Estimated by a model fitted to DFT

## diamond-cubic C (Fd-3m), diffusion of interstitial Zr, 1+ charge state
surrogate r2SCAN results
migration barrier: 2.45 eV

## zircon-type HfSiO4 (I4_1/amd), diffusion of interstitial Te, 2- charge state
ML-r2SCAN results
migration barrier: 0.66 eV

## Al2O3 (C2/m), Ta migration by the interstitial mechanism, θ-phase, charge +3
ML-predicted HSE06 results
migration barrier: 1.73 eV

## β-Ga2O3 (C2/m), diffusion of interstitial P, 1+ charge state
ML-predicted r2SCAN results
migration barrier: 1.02 eV

## 4H-SiC (P6_3mc), vacancy-mediated Mo diffusion on the C sublattice, 2- charge state
surrogate HSE06 results
migration barrier: 4.08 eV

## bixbyite Sc2O3 (Ia-3), diffusion of interstitial Ni, 1+ charge state
ML-r2SCAN results
migration barrier: 1.22 eV

## GaSb, diffusion of interstitial Se, neutral charge state
surrogate r2SCAN results
migration barrier: 0.88 eV

## AlAs, vacancy-mediated S diffusion on the As sublattice, 1- charge state
surrogate r2SCAN results
migration barrier: 2.65 eV

## Pt, diffusion of interstitial F
ML-predicted r2SCAN results
migration barrier: 1 eV

## tetragonal ZrO2 (P4_2/nmc), vacancy-mediated Ca diffusion on the Zr sublattice, 6- charge state
ML-r2SCAN results
migration barrier: 2.88 eV

## rhombohedral LiTaO3 (R3c), diffusion of interstitial Pt, neutral charge state
ML-estimated r2SCAN results
migration barrier: 1.3 eV

## bixbyite In2O3 (Ia-3), diffusion of interstitial Al, 1+ charge state
ML-r2SCAN results
migration barrier: 1.55 eV